Calculated results with some random noise added

1. zinc-blende SiGe (F-43m), nearest-neighbor pair of a H atom at an interstitial site and an As_Si substitution, an ordered alloy: approximate HSE06 (remark: As_Si–H_i(0) can rearrange into a lower defect; As_Si–H_i can rearrange into a lower defect) pair binding energy (As_Si(+1) + H_i(-1) → As_Si–H_i(0)) 0.62 eV
2. 4H-SiC, complex of Si at a C site and a F_i interstitial: approximate HSE06 binding energy of the complex formed via Si_C(+1) + F_i(+1) + h⁺ → Si_C–F_i(+3) 2.11 eV
3. HfZrO4 (Pc), Ta on the Hf sublattice paired with one Sc atom in place of a host Hf atom at nearest-neighbour distance, an ordered alloy: approximate HSE06 fixed-charge binding energy (q = -1) 0.35 eV
4. monoclinic HfO2 (P21/c), nearest-neighbour configuration of a vacancy on the Hf sublattice and W substituting for Hf: approximate HSE06 (remark: the host may rearrange around W_Hf–v_Hf(+1); W_Hf–v_Hf can rearrange into a lower defect; the host may rearrange around v_Hf(-1)) binding energy (positive if they attract) (W_Hf(+2) + v_Hf(-1) → W_Hf–v_Hf(+1)) 0.86 eV
5. diamond, complex of a Si atom occupying a C site and a vacant C site: approximate HSE06 binding energy with pair and constituents neutral 5.11 eV
6. wurtzite AlN (P63mc), Y occupying one Al site as a nearest neighbour of a vacancy left by a missing N atom: approximate HSE06 energy lowering upon pairing, Y_Al(0) + v_N(+1) → Y_Al–v_N(+1) 0.85 eV
7. InGaZnO4 (P2/m), substitutional Mg on the Zn site directly beside a single Li atom replacing Zn, an ordered alloy: approximate HSE06 binding energy of the pair in charge state +1 -0.18 eV
8. silicon, Zn on Si's site next to a vacancy of Si: approximate HSE06 binding energy for Zn_Si(0) + v_Si(0) → Zn_Si–v_Si(0) 2.34 eV